Machine-learning estimates, not calculations

## cubic In2O3, nearest-neighbour pair of one F atom in an interstitial position and a vacant O site
surrogate HSE06 results
remark: shallow levels aren't counted
location of ε(+2/+1) above the valence band edge: 0.15 eV

## monoclinic ZrO2 (P2_1/c), C atom occupying a Zr lattice site next to the vanadium interstitial
ML-HSE06 hybrid DFT results
pairing energy for (C_Zr-vanadium_i)^• formed from C_Zr^× + vanadium_i^• (energy released on pairing): 2.05 eV

## Si2N2O (Cmc21), W substituting for Si as a nearest neighbour of the P_Si substitutional defect
ML-HSE06 results
binding energy (positive if they attract) (between neutral defects): 1.4 eV

## wurtzite AlN, C_N-Mn_Al pair
ML-predicted HSE06 results
binding energy (positive if they attract) (between neutral defects): 1.32 eV

## SiGe, ordered as zinc blende (the real alloy is random), N on Si's site next to a vacancy of Si
ML-estimated HSE06 results
binding energy, neutral complex from neutral partners: 0.81 eV

## InGaZnO4 (P2/m), 1NN complex of Sn occupying one In site with substitutional Y on the Ga site, an ordered alloy
estimated HSE06 results
fixed-charge binding energy (q = +1): 0.04 eV

## zinc-blende GaAs, Ag in place of one Ga atom next to an extra, interstitial Li atom
ML-estimated HSE06 results
remark: shallow levels aren't counted
transition level above valence band (0/-1): 0.23 eV

## hexagonal GaN, As replacing a N atom paired with a Cr atom at an interstitial site
ML-HSE06 results
remark: shallow levels aren't counted
location of ε(+2/+1) above the valence band edge: 1.75 eV

## rhombohedral LaAlO3 (R-3c), In substituting for Al next to a Zr_Al substitution
estimated HSE06 results
binding energy (positive if they attract) (between neutral defects): 0.05 eV

## rutile TiO2, N occupying one O site and one F atom in an interstitial position on neighbouring sites
ML-HSE06 results
neutral complex dissociation energy: 1.35 eV

## zircon-type HfSiO4, first-neighbour pair formed by one H atom in an interstitial position and Na at a site normally held by Si
ML-estimated HSE06 results
remark: shallow levels aren't counted
location of ε(+2/+1) above the valence band edge: 0.76 eV

## β-Si3N4 (P63/m), 1NN complex of C at a site normally held by N with substitutional C on the Si site
surrogate HSE06 results
binding energy, neutral complex from neutral partners: 1.45 eV

## β-Ga2O3, Si_Ga-Si_Ga pair
ML-predicted HSE06 results
binding energy, neutral complex from neutral partners: -0.3 eV

## θ-Al2O3, complex of sodium substituting for aluminum and silicon in place of one aluminum atom
ML-predicted HSE06 results
remark: shallow levels aren't counted
thermodynamic +1/0 level above the valence band: 0.76 eV

## α-quartz SiO2, V_Si-Fe_i complex
surrogate HSE06 results
remark: shallow levels aren't counted
transition level above valence band (-3/-4): 7.35 eV

## BN (F-43m), Re on B's site next to interstitial Na
estimated HSE06 results
binding energy (positive if they attract) (Re_B(+1) + Na_i(+1) → Re_B–Na_i(+2)): -0.25 eV

## silicon, Cu_i-Ni_i pair
estimated HSE06 results
complex binding energy with E_F at the conduction band's bottom: 0.18 eV

## 4H-SiC, Ga_Si-Sc_C complex
ML-predicted HSE06 results
neutral-state association energy: 2.04 eV

## bulk 2H-WSe2, Ga_W-O_Se complex
estimated HSE06 results
remark: shallow levels aren't counted
-2/-3 ionization level above the VBM: 1.09 eV

## diamond-cubic Ge (Fd-3m), N_Ge-K_i pair
ML-estimated HSE06 results
binding energy when E_F lies at the conduction band's bottom: 1.01 eV

## zinc-blende CdTe, W on Cd's site next to Zn on Cd's site
ML-HSE06 results
complex binding energy for total charge 0: 0.04 eV

## bixbyite Y2O3, one La atom in place of a host Y atom directly beside Zn substituting for Y
ML-predicted HSE06 results
remark: shallow levels aren't counted
0/-1 thermodynamic level (from VBM): 1.12 eV

## quartz-type GeO2, 1NN complex of Ni at an interstitial site with Br substituting for O
ML-estimated HSE06 results
fixed-charge binding energy (q = +1): 0.35 eV

## zinc-blende ZnS, lithium replacing a zinc atom paired with a cobalt interstitial
estimated HSE06 results
binding energy (positive if they attract) (Fermi level at mid-gap): 0.78 eV

## polar orthorhombic HfO2, V_O defect in the first coordination shell of a single Hf interstitial
estimated HSE06 results
binding energy at E_F = mid-gap: -0.57 eV

## ZnTe, Y substituting Zn and migrating via a Zn vacancy, q = -1, zinc-blende
estimated HSE06 results
long-range migration barrier: 1.49 eV

## InGaAs2, interstitial Pd atoms with charge +1, ordered zinc-blende
estimated r2SCAN results
kinetic barrier to long-range diffusion: 0.29 eV

## HfZrO4 (Pc), Y_Hf substitutional defect and W occupying one Zr site side by side, an ordered alloy
ML-HSE06 results
binding energy with the Fermi level at the conduction band's bottom: -0.32 eV

## cubic Sc2O3 (Ia-3), As on Sc's site next to interstitial H
ML-HSE06 results
fixed-charge binding energy for As_Sc(+2) + H_i(+1) → As_Sc–H_i(+3): 0 eV

## MgO (Fm-3m), Hf_Mg-Se_O pair
ML-estimated HSE06 results
remark: shallow levels aren't counted
thermodynamic charge transition level (+2/+1) from the valence band: 5.12 eV

## fluorite CaF2, nearest-neighbour configuration of a single Be interstitial and the F_i defect
surrogate HSE06 results
remark: shallow levels aren't counted
transition level above valence band (+2/+1): 0.51 eV

## GaP (F-43m), Sb on interstitial sites with charge +1, zinc-blende
ML-r2SCAN results
migration barrier: 0.91 eV